# ML estimates for real and hypothetical materials

Compound, Space group, Case, Theory, E_vac − E_VBM [eV]
VZnCaF6, P-31c, "(0001) facet, from the bulk band edges", ML-HSE06, 5.28
NiCs2GeO4, Pca21, "(010) facet, from the bulk band edges", ML-HSE06, 3.87
InSbTe, Pnma, "(021) facet, from the bulk band edges", ML-r2SCAN+rVV10, 5.12
WHfMgO6, P42nm, "(100) facet, from the bulk band edges", ML-r2SCAN, 8.14
C6H6ClNO2S, Cc, "(010) facet, from the bulk band edges", ML-r2SCAN, 6.20
Au3Rb2Cs, P4/mmm, "(112) facet, from the bulk band edges", ML-r2SCAN, 2.93
AlMgSr2N3, Cm, "(11-1) facet, from the bulk band edges", ML-HSE06, 2.80
Gd4CaON4, I4/m, "(120) facet, from the bulk band edges", ML-HSE06, 3.41